Properties predicted by machine learning for real and hypothetical materials (not simulated directly).

Calculations on the Rb2GeTe4(100) surface in Pnma with ML-r2SCAN yield an ionization energy of 4.39 eV.